Neural-network predictions for known or invented materials

With ML-r²SCAN, we obtain for the (0001) Li$_{3}$NaBe$_{2}$F$_{8}$ surface [P$\bar{3}$m1] a valence band maximum below the vacuum level of 8.7 eV.
With ML-r²SCAN, we obtain for the (30$\bar{1}$) Ba$_{3}$SrGe$_{4}$As$_{6}$P$_{2}$ surface [C2] a valence band maximum below the vacuum level of 4.1 eV.
Calculations on the (101) surface of ErOF [P4/nmm] with ML-r²SCAN (remark: 4f levels left out) yield a valence band maximum below the vacuum level of 6.4 eV.
With ML-r2SCAN+rVV10, we obtain for the (10$\bar{1}$0) Sr$_{3}$Cd$_{2}$As$_{2}$Se$_{2}$ surface [R$\bar{3}$m] a valence band maximum below the vacuum level of 3.8 eV.